Estimated by a model fitted to DFT

Calculations on hexagonal Ti(10-10) on top of tetragonal CoPt(001) with ML-r²SCAN+rVV10 yield an ideal work of separation of 5.71 J/m2.